Values estimated by a neural network for materials that may not exist

CuCrZrS4 (No. 74), (110) facet by ML-DFT-r2SCAN → meta-GGA (r2SCAN) adsorption energy for *H 0.1 eV
La2Pt3As (No. 69) by ML-DFT-r2SCAN → predicted VBM–CBM gap 0.0 eV
Na6Zr3Se3S2 (No. 8) by ML-r2SCAN+rVV10 → bulk modulus K 35 GPa
C4H18Ca2Cl4O8 (No. 14) by ML-r2SCAN+rVV10 → bulk modulus K 26 GPa
hexagonal Cd(0001) on tetragonal ZnF2(110) by ML-r2SCAN+rVV10 (remark: this method failed a lab check) → ideal work of separation 0.5 J m-2
Hf3Pd on an a-SiO2 substrate by ML-DFT-r2SCAN (remark: a learned potential made the glass; this method failed a lab check) → effective work function of the metal on the dielectric 3.8 eV
Cu2S (P43212), H on S's site, in the growth that favours it most by ML-r2SCAN with HSE06 band edges (remark: further charges may be stable) → E_form (E_F at midgap) 1.8 eV
amorphous Ta19.2Si14.5O44.4N21.9 by ML-DFT-r2SCAN (remark: a learned potential made the glass) → predicted electronic gap counting tail states 2.4 eV